1. Li$_2$SrS$_2$ (P$\bar{3}$m1), (10$\bar{1}$2) surface plane, from the bulk band edges: ML-DFT-HSE06 ionization potential (IP) 5.37 eV
2. Ni3OF5 (P21), (100) surface, from the bulk band edges: ML-r2SCAN+U ionization potential (IP) 7.28 eV
3. Ba$_6$Cs$_2$Sb$_5$HO (Pmmm): ML-HSE06 with spin-orbit coupling predicted E$_{gap}$ 0.98 eV
4. Al$_{0.5625}$Ga$_{0.4375}$As$_{0.4375}$P$_{0.5625}$/In$_x$Ga$_{1-x}$As (x = 0.5) interface on InP(001): ML-HSE06 with spin–orbit coupling (remark: this method failed a lab check) band offset VBM(Al$_{0.5625}$Ga$_{0.4375}$As$_{0.4375}$P$_{0.5625}$) − VBM(In$_{0.5}$Ga$_{0.5}$As) -0.25 eV
5. Ca$_2$ZnSi$_2$SnF$_{18}$ (C2/c): ML-DFT-r2SCAN B$_0$ 40.7 GPa
6. GeSi$_4$C$_5$ (C2): ML-DFT-r2SCAN static dielectric constant κ 10.3
7. Li$_3$As (lithium arsenide) (P6$_3$/mmc): ML-DFT-r2SCAN (remark: without LO-TO splitting) highest phonon wavenumber at q = 0 (without LO–TO splitting) 460 cm^-1
8. a-Co$_{71}$Fe$_{19}$B$_{10}$: ML-DFT-r2SCAN (remark: a learned potential made the glass) mass density 8.39 g/cc
9. LiGeSeS (Cm), $\mathrm{S_{Se}}$ defect: ML-r2SCAN+rVV10 with HSE06 band edges (remark: further charges may be stable) transition level ε(+/0) measured from the VBM 0.16 eV
10. Ba2Sn2Bi (Immm), neutral Sn vacancy, Sn-rich: ML-DFT-r2SCAN ΔE$_f$ 0.94 eV
11. K$_2$WO$_4$ (potassium tungstate) (Pbcn), $\mathrm{V_{O}}^{0}$ defect, O-rich chemical potentials: ML-r2SCAN+rVV10 ΔE$_f$ 5.19 eV
12. VHf$_2$O$_4$ (C2/m), $\mathrm{v_{V}}^{0}$ defect, V-rich chemical potentials: ML-r2SCAN+U ΔE$_f$ 0.39 eV
13. ZnPtAs (F$\bar{4}$3m): ML-DFT-r2SCAN Drude plasma frequency calculated with r2SCAN 6.50 eV
14. BaTaVO6 (P2/m): ML-r2SCANh (remark: without LO-TO splitting) highest phonon wavenumber at q = 0 (without LO–TO splitting) 909 cm^-1
15. Pm-3m YAg(111) on Fm-3m KH(110): ML-r2SCAN+rVV10 with HSE06 band edges (remark: this method failed a lab check) n-type SBH 0.81 eV
16. Ag₂BeGeSe₃S (Cm, #8): ML-DFT-r2SCAN ε$_∞$ (r2SCAN) 7.87